Rough figures, taken from calculations and perturbed at random

formula	space group	case	theory	remark	result
monoclinic HfO2	P21/c	substitutional S on the O site and an interstitial N atom side by side	approximate HSE06	S_O–N_i(-3) may not be converged; S_O–N_i can rearrange into a lower defect; N_i(-3) can rearrange into a lower defect; the host may rearrange around N_i(-3); N_i can rearrange into a lower defect; a level of S_O–N_i may be missing	binding energy at E_F = the conduction band's bottom 0.36 eV
Hf0.5Zr0.5O2 in hafnia's polar orthorhombic form, with Hf and Zr in alternate (001) planes	-	La_Hf-La_Zr complex	approximate HSE06	the host may rearrange around La_Hf–La_Zr(+2); the host may rearrange around La_Hf–La_Zr(+1)	transition level above valence band (+2/+1) 1.13 eV
m-ZrO2	-	N at an O site beside a Mg_Zr substitution	approximate HSE06	-	0/-3 ionization level above the VBM 2.41 eV